## Ni₃Ge/BP (001) interface
ML-DFT-r2SCAN results
interfacial energy per unit area (γ_int): 1.16 J m-2

## YZn₁₂/AlP (110) interface
ML-DFT-r2SCAN results
interfacial energy per unit area (γ_int): 0.92 J m-2

## ErBi/AlGaSb₂ (001) interface
ML-DFT-r2SCAN results
interfacial energy per unit area (γ_int): 0.26 J m-2

## V2AlC on ZnSe(110)
ML-DFT-r2SCAN results
interfacial energy per unit area (γ_int): 0.53 J m-2

## ScAg/GaN (10-10) interface
ML-DFT-r2SCAN results
interfacial energy per unit area (γ_int): -1.49 J m-2

## MgIn/Si (100) interface, with Au segregated at the interface
ML-DFT-r2SCAN results
interfacial energy per unit area (γ_int): 0.57 J m-2

## YTe/β-Ga₂O₃ (001) interface
ML-DFT-r2SCAN results
interfacial energy per unit area (γ_int): -3.08 J m-2

## Ga/H-terminated diamond (100) interface
ML-DFT-r2SCAN results
interfacial energy per unit area (γ_int): 0.83 J m-2

## ZrSi on BP(001)
ML-DFT-r2SCAN results
interfacial energy per unit area (γ_int): 1.22 J m-2

## TiZn₂/In₂AsP (110) interface
ML-DFT-r2SCAN results
interfacial energy per unit area (γ_int): 0.47 J m-2

## Re₃B/AlGaN₂ (0001) interface
ML-DFT-r2SCAN results
interfacial energy per unit area (γ_int): 2.75 J m-2

## SrVO₃/Ge (100) interface
ML-DFT-r2SCAN results
interfacial energy per unit area (γ_int): 0.00 J m-2

## Mo₃Si/CdSe (0001) interface
ML-DFT-r2SCAN results
interfacial energy per unit area (γ_int): 1.37 J m-2

## PdTe₂/Cd₂SeTe (110) interface
ML-DFT-r2SCAN results
interfacial energy per unit area (γ_int): 0.58 J m-2

## TiGa3 on CdS(10-10)
ML-DFT-r2SCAN results
interfacial energy per unit area (γ_int): 0.72 J m-2

## YRh₅/O-terminated diamond (100) interface
ML-DFT-r2SCAN results
interfacial energy per unit area (γ_int): -2.74 J m-2

## Ni/AlAs (110) interface
ML-DFT-r2SCAN results
interfacial energy per unit area (γ_int): 0.89 J m-2

## RuB₂/Si (100) interface, with Mg segregated at the interface
ML-DFT-r2SCAN results
interfacial energy per unit area (γ_int): 1.00 J m-2

## VCo₂Ga/GaN (000-1) interface
ML-DFT-r2SCAN results
interfacial energy per unit area (γ_int): 2.39 J m-2

## ZrIr₃/N-terminated diamond (100) interface
ML-DFT-r2SCAN results
interfacial energy per unit area (γ_int): 3.32 J m-2

## Ca/ZnO (0001) interface
ML-DFT-r2SCAN results
interfacial energy per unit area (γ_int): -6.73 J m-2

## LaPt₂/ZnS (110) interface
ML-DFT-r2SCAN results
interfacial energy per unit area (γ_int): -0.13 J m-2

## Lu₅Si₃/AlN (0001) interface
ML-DFT-r2SCAN results
interfacial energy per unit area (γ_int): 1.62 J m-2

## CaBi₂/InAlP₂ (110) interface
ML-DFT-r2SCAN results
interfacial energy per unit area (γ_int): -0.04 J m-2